Formula	Theory	Free energy of segregation to grain boundaries [eV]
Hf in hcp Co at 900 K	ML-r²SCAN	-0.65
Sn in hcp Co at 400 K	ML-r²SCAN	-0.58
Ir in Ni at 550 K	ML-r²SCAN	-0.21
gold in copper at 800 K	ML-r²SCAN	-0.32
Pd in Ru at 700 K	ML-r²SCAN	-0.38
chlorine in silver at 600 K	ML-r²SCAN	-0.49
arsenic in copper at 400 K	ML-r²SCAN	-0.64
La in Ni at 700 K	ML-r²SCAN	-2.20